# Values estimated by a neural network for possibly hypothetical materials

With ML-r²SCAN, we obtain for a LuHf gate electrode on a-ZrO2 (remark: a learned potential made the glass; this method failed a lab check) an effective work function of 3.60 eV.
With ML-r²SCAN, we obtain for Cs2Gd2Bi2Mo5O21 (space group No. 2) a static permittivity of 12.9.
Calculations on tetragonal SrCu2O2(100) deposited on spinel ZnCr2O4(111) with ML-r2SCAN+rVV10 with HSE06 band edges yield a valence offset (film less substrate) of 1.07 eV.
Calculations on YMg4Ir2 (space group No. 136) with ML-r²SCAN yield an energy of formation of -0.45 eV/atom.
With ML-r2SCAN+rVV10, we obtain for PbSnS3 (001) (space group No. 62) (from the bulk band edges) an ionization energy of 5.73 eV.
With ML-r²SCAN, we obtain for Zr6TiAs2 (space group No. 189) an energy of formation of -0.66 eV/atom.
With ML-r²SCAN, we obtain for In2AmS4 (space group No. 66) a mean electron mass of 0.35 m_e.
With ML-r²SCAN, we obtain for the neutral Bi vacancy (VBi) in Bi24C2O35 (space group No. 2) (Bi-rich regime) a defect formation energy of 2.50 eV.